Approximate values: calculated results with some random noise added.

For a native fluorine interstitial neighboring hydrogen at an interstitial site in fluorite CaF₂, we find the approximate DFT-HSE06 pair binding energy (neutral defects, isolated defects minus complex) to be about 5.93 eV.
In this work, the pair binding energy (neutral defects, isolated defects minus complex) for a native oxygen interstitial neighboring a native oxygen interstitial in indium gallium zinc oxide InGaZnO₄ (P2/m, an ordered alloy) at the approximate DFT-HSE06 level is about -0.24 eV.
Going by approximate DFT-HSE06, the pair binding energy (neutral defects, isolated defects minus complex) for a chlorine atom occupying a sulfur lattice site neighboring a tantalum atom occupying a tungsten lattice site in tungstenite (S₂W) (P6₃/mmc) should be 1.97 eV.
The approximate DFT-HSE06 functional places the pair binding energy (neutral defects, isolated defects minus complex) for a zinc vacancy neighboring a zinc vacancy in zinc-blende SZn (F4̄3m) (remark: v_Zn–v_Zn(0) can rearrange into a lower defect; v_Zn–v_Zn can rearrange into a lower defect) at about 0.82 eV.
If approximate DFT-HSE06 is used for a chlorine atom occupying an oxygen lattice site neighboring a gallium atom occupying a zirconium lattice site in baddeleyite (O₂Zr), the resulting pair binding energy (neutral defects, isolated defects minus complex) is about 5.76 eV.
Turning to an arsenic atom occupying a silicon lattice site neighboring a boron atom occupying a silicon lattice site in zinc-blende Si₀.₅Ge₀.₅ (an ordered alloy) (remark: As_Si–B_Si(0) can rearrange into a lower defect; B_Si(-1) can rearrange into a lower defect), the approximate DFT-HSE06 pair binding energy (neutral defects, isolated defects minus complex) amounts to 1.9 eV.
The approximate DFT-HSE06 value of the pair binding energy (neutral defects, isolated defects minus complex) for a silicon atom occupying a zinc lattice site neighboring a tin atom occupying a zinc lattice site in zinc oxide ZnO is 0.27 eV.
The approximate DFT-HSE06 result for the pair binding energy (neutral defects, isolated defects minus complex) of carbon at a substitutional site neighboring carbon at an interstitial site in Si is about 1.83 eV.
For a fluorine atom occupying an oxygen lattice site neighboring a silicon atom occupying a hafnium lattice site in ordered Hf₀.₅Zr₀.₅O₂ (Pc, an ordered alloy), we find the approximate DFT-HSE06 pair binding energy (neutral defects, isolated defects minus complex) to be about 1.2 eV.
With the approximate DFT-HSE06 functional, the pair binding energy (neutral defects, isolated defects minus complex) for a gallium atom occupying an aluminum lattice site neighboring a native oxygen interstitial in α-Al₂O₃ works out to 0.07 eV.
As for a boron atom occupying a carbon lattice site neighboring a vanadium atom occupying a silicon lattice site in 4H-CSi (P6₃mc), the pair binding energy (neutral defects, isolated defects minus complex) with approximate DFT-HSE06 comes out at about 1.32 eV.
Estimated pair binding energy (neutral defects, isolated defects minus complex) for C on As's site next to Zn on Ga's site in zinc-blende GaAs (F-43m) (approximate DFT-HSE06): about -0.31 eV.
Evaluating the pair binding energy (neutral defects, isolated defects minus complex) for a boron atom occupying a beryllium lattice site neighboring an oxygen vacancy in wurtzite BeO (P6₃mc) (remark: B_Be–v_O can rearrange into a lower defect) with approximate DFT-HSE06 gives about 1.24 eV.
Entry for a sulfur atom occupying an arsenic lattice site neighboring an arsenic vacancy in CuAu-I ordered In₀.₅Ga₀.₅As (an ordered alloy): approximate DFT-HSE06 pair binding energy (neutral defects, isolated defects minus complex) = about 0.3 eV.
Within the approximate DFT-HSE06 approximation, the pair binding energy (neutral defects, isolated defects minus complex) for a boron atom occupying a silicon lattice site neighboring a carbon atom occupying a silicon lattice site in quartz (O₂Si) (P3₂21) takes the value about 0.9 eV.
The table lists the approximate DFT-HSE06 pair binding energy (neutral defects, isolated defects minus complex) for a sodium atom occupying a zinc lattice site neighboring a zinc vacancy in zinc oxide ZnO (remark: the host may rearrange around Na_Zn–v_Zn(0); a level of Na_Zn may be missing) as about 1.71 eV.
